ML-r²SCAN+rVV10 predicts that Ba3La2UAs6 (space group C2/m) (300 K) has a constant-volume volumetric heat capacity ρc_v of 1.3 MJ/(m³ K).
ML-DFT-r2SCAN predicts that Cu2Ni4Pd2Rh (space group Pmmn) has an imaginary part of the dielectric function at 633 nm of 21.
ML-DFT-r2SCAN gives Sr2Mg(AlO3)2 (space group C2/m) (300 K) a phonon frequency below which 50% of the heat is carried of 79 1/cm.
ML-DFT-r2SCAN predicts that Na3Al7O12 (space group P-1) has a C66 of 77 GPa.
ML-DFT-r2SCAN gives Na25Np3I2O30 (space group Cc) an infrared intensity IIR of the strongest IR-active phonon of 1911 km/mol.
ML-r²SCAN+rVV10 gives Zr(0001) deposited on rock salt-type HfN(110) (remark: this method failed a lab check) a θc of 10 °.
ML-DFT-r2SCAN predicts that Na2Ti8MnFeO21 (space group Immm) has a magnetisation μ0M of 0.07 T.
ML-DFT-r2SCAN gives Ca2Mg3Rh14 (space group P63/mmc) a Debye sound velocity vD of 3.0 km s⁻¹.
ML-r²SCAN+rVV10 predicts that Sr3MgSc2Sb2P2 (space group I4/mmm) has a reflectivity at the dip wavelength of 28 %.
ML-r²SCAN+U+rVV10 shifted to the HSE06 gap predicts that ZrNbHg2Br12 (space group P-1) has a maximum theoretical PV efficiency for a 0.5-micrometer-thick absorber (direct absorption only) of 18 %.
ML-DFT-r2SCAN predicts that S5SbSi (space group P4/mmm) has a Young's modulus of 32 GPa.
ML-DFT-r2SCAN predicts that YZn4 (space group I4/mmm) has an incompressibility K of 83 GPa.
ML-r²SCAN + spin-orbit coupling gives ThGa4C4 (space group I4/m) a r2SCAN+SOC band gap of 0.3 eV.
ML-DFT-r2SCAN predicts that Nb2PdAu (space group P4/mmm) has a spectral reflectance R(λ) at 550 nm of 59 %.
ML-DFT-r2SCAN gives Nb2AgIn (space group P4/mmm) a position of the lowest plasmon resonance of 14 eV.
ML-DFT-r2SCAN predicts that RaB2O4 (space group Pbcn) has a C11 of 170 GPa.